Estimates from a network trained on simulations for known or invented materials (not calculations).

Calculations on In0.375Ga0.625As0.8125P0.1875/AlAs0.6875P0.0625Sb0.25 on GaAs(001) with ML-HSE06 + spin-orbit coupling (remark: this method failed a lab check) yield a CBO (AlAs$_{0.6875}$P$_{0.0625}$Sb$_{0.25}$ − In$_{0.375}$Ga$_{0.625}$As$_{0.8125}$P$_{0.1875}$) of 0.3 eV. Calculations on AlGaAs (Al content 12.5%)/GaP on GaAs(001) with ML-HSE06 + spin-orbit coupling (remark: this method failed a lab check) yield a CBO (GaP − Al$_{0.125}$Ga$_{0.875}$As) of -0.1 eV. With ML-HSE06 + spin-orbit coupling, we obtain for In$_{0.125}$Al$_{0.3125}$Ga$_{0.5625}$As$_{0.375}$P$_{0.625}$/Al$_{0.1875}$Ga$_{0.8125}$As$_{0.5625}$Sb$_{0.4375}$ on GaAs(001) (remark: this method failed a lab check) a CBO (Al$_{0.1875}$Ga$_{0.8125}$As$_{0.5625}$Sb$_{0.4375}$ − In$_{0.125}$Al$_{0.3125}$Ga$_{0.5625}$As$_{0.375}$P$_{0.625}$) of 0.1 eV. With ML-HSE06 + spin-orbit coupling, we obtain for InGaAs (In content 31.25%)/In$_{0.125}$Ga$_{0.875}$As$_{0.6875}$P$_{0.3125}$ on GaAs(001) (remark: this method failed a lab check) a CBO (In$_{0.125}$Ga$_{0.875}$As$_{0.6875}$P$_{0.3125}$ − In$_{0.3125}$Ga$_{0.6875}$As) of 0.3 eV. Calculations on InGaAs (In content 31.25%)/GaAsP (P content 37.5%) on GaAs(110) with ML-HSE06 + spin-orbit coupling (remark: this method failed a lab check) yield a CBO (GaAs$_{0.625}$P$_{0.375}$ − In$_{0.3125}$Ga$_{0.6875}$As) of 0.4 eV. Calculations on Si/Si0.78125Ge0.21875 on Si0.5Ge0.5(001) with ML-HSE06 + spin-orbit coupling (remark: this method failed a lab check) yield a CBO (Si$_{0.78125}$Ge$_{0.21875}$ − Si) of 0.2 eV. With ML-HSE06 + spin-orbit coupling, we obtain for In$_{0.125}$Ga$_{0.875}$As$_{0.125}$Sb$_{0.875}$/AlSb on GaSb(110) (remark: this method failed a lab check) a CBO (AlSb − In$_{0.125}$Ga$_{0.875}$As$_{0.125}$Sb$_{0.875}$) of 0.7 eV. With ML-HSE06 + spin-orbit coupling, we obtain for MgS0.3125Se0.6875/ZnTe on InP(001) (remark: this method failed a lab check) a CBO (ZnTe − MgS$_{0.3125}$Se$_{0.6875}$) of 0.4 eV. With ML-HSE06 + spin-orbit coupling, we obtain for In0.6875Al0.3125P0.8125Sb0.1875/Zn0.25Mg0.75Se on InP(001) (remark: this method failed a lab check) a CBO (Zn$_{0.25}$Mg$_{0.75}$Se − In$_{0.6875}$Al$_{0.3125}$P$_{0.8125}$Sb$_{0.1875}$) of 0.2 eV. Calculations on In$_{0.3125}$Ga$_{0.6875}$As$_{0.5}$P$_{0.5}$/In$_{0.4375}$Al$_{0.5625}$As$_{0.25}$P$_{0.75}$ on InP(001) with ML-HSE06 + spin-orbit coupling (remark: this method failed a lab check) yield a CBO (In$_{0.4375}$Al$_{0.5625}$As$_{0.25}$P$_{0.75}$ − In$_{0.3125}$Ga$_{0.6875}$As$_{0.5}$P$_{0.5}$) of 0.4 eV. With ML-HSE06 + spin-orbit coupling, we obtain for GaAsP (P content 6.25%)/InGaP (In content 56.25%) on Si$_{0.25}$Ge$_{0.75}$(001) (remark: this method failed a lab check) a CBO (In$_{0.5625}$Ga$_{0.4375}$P − GaAs$_{0.9375}$P$_{0.0625}$) of 0.1 eV. Calculations on InGaAs (In content 12.5%)/In$_{0.3125}$Al$_{0.1875}$Ga$_{0.5}$As$_{0.5625}$P$_{0.4375}$ on GaAs(110) with ML-HSE06 + spin-orbit coupling (remark: this method failed a lab check) yield a CBO (In$_{0.3125}$Al$_{0.1875}$Ga$_{0.5}$As$_{0.5625}$P$_{0.4375}$ − In$_{0.125}$Ga$_{0.875}$As) of 0.3 eV.